## CuZnSnO4 [Imma], at 300 K
ML-r2SCAN results
isotopically pure lattice thermal conductivity: 18.9 W/(m K)

## K₃Co₂TaN₄ [No. 2]
ML-HSE06 results
predicted band gap: 2.33 eV

## monolayer MoSe₂ with an a-Sr₀.₆Ta₀.₄O₁.₆ overlayer
ML-r2SCAN with hybrid band edges results
remark: a learned potential made the glass; this method failed a lab check
electron barrier: 3.01 eV

## amorphous Si₀.₅₅Ta₀.₃₉Al₀.₀₆O₂.₁₇
ML-HSE06 results
remark: a learned potential made the glass
predicted gap with tail states: 5.05 eV

## BaRePbF₈ [No. 4]
ML-r2SCAN+rVV10 results
formation energy: -2.99 eV per atom

## C₁₂H₈F₆O₃ [No. 2]
ML-HSE06 results
predicted band gap: 4.21 eV

## TlAl₃As₄ [No. 121]
ML-r2SCAN, quasi-harmonic to first order results
mean linear thermal expansion at 300 K by r2SCAN: 5.3 10⁻⁶/K

## Y2Pd6Sb3 [P-62m]
ML-r2SCAN results
predicted band gap: 0.00 eV